Rough figures, taken from calculations and perturbed at random

| compound | case | theory | remark | result |
|---|---|---|---|---|
| monoclinic HfO2 | Nb occupying one Hf site as a nearest neighbour of the Ba_Hf substitutional defect | approximate HSE06 | - | depth of the -2/-3 level below the CBM 0.38 eV |
| zinc-blende GaAs | magnesium atom occupying a gallium site paired with a gallium vacancy | approximate HSE06 | Mg_Ga–v_Ga can rearrange into a lower defect | energy of the -3/-4 transition below the conduction band bottom 0.22 eV |